Machine-learning estimates, not calculations

1. α-quartz silica (P3221), (F_i–O_i) defect complex: estimated HSE06 binding energy Eb (positive means attraction) for (F_i–O_i)′ formed from F_i′ + O_i^{×} 0.91 eV
2. IGZO (P2/m), (Na_In–Co_i) defect complex, an ordered alloy: ML-predicted HSE06 binding energy Eb (positive means attraction) for neutral defects 5.69 eV
3. β-gallium oxide, (Fe_Ga–F_i) defect complex: ML-estimated HSE06 binding energy Eb (positive means attraction) for (Fe_Ga–F_i)^{×} formed from Fe_Ga^{×} + F_i^{×} 0.28 eV
4. wurtzite AlN (P63mc), Sn on Al's site next to interstitial vanadium (V, which isn't a vacancy): surrogate HSE06 binding energy Eb (positive means attraction) for (Sn_Al–vanadium_i)^{•} formed from Sn_Al^{•} + vanadium_i^{×} 0.76 eV